Learned estimates of DFT results for real and hypothetical materials (not calculations):

CsCl-type SmRh (110)/cubic RuGe (100) contact by ML-r2SCAN+rVV10 with HSE06 band edges (remark: this method failed a lab check; 4f levels left out) -> Schottky barrier to the conduction band 0.35 eV
trigonal Ti6O (0001)/cubic aluminum arsenide (110) contact by ML-r2SCAN+rVV10 with HSE06 band edges (remark: this method failed a lab check) -> Schottky barrier to the conduction band 0.62 eV
tetragonal Zr3Te (100)/hexagonal aluminum nitride (10-10) contact by ML-r2SCAN+rVV10 with HSE06 band edges (remark: this method failed a lab check) -> Schottky barrier to the conduction band 2.20 eV
P-6m2 MoP(0001) on R-3m TlErS2(0001) by ML-r2SCAN+rVV10 with HSE06 band edges (remark: this method failed a lab check; 4f levels left out) -> Schottky barrier to the conduction band 0.87 eV
Fm-3m LaSe(100) on F-43m ScPdSb(110) by ML-r2SCAN+rVV10 with HSE06 band edges (remark: this method failed a lab check) -> Schottky barrier to the conduction band 0.46 eV
cubic YZn (110)/orthorhombic BaSiN2 (010) contact by ML-r2SCAN+rVV10 with HSE06 band edges (remark: this method failed a lab check) -> Schottky barrier to the conduction band 2.74 eV
cubic vanadium nitride (100)/hexagonal chromium disilicide (10-10) contact by ML-r2SCAN+rVV10 with HSE06 band edges (remark: this method failed a lab check) -> Schottky barrier to the conduction band 1.12 eV
orthorhombic Ta5B6 (010)/AgFeS (010) (Cmcm) contact by ML-r2SCAN+rVV10 with HSE06 band edges (remark: this method failed a lab check) -> Schottky barrier to the conduction band 0.55 eV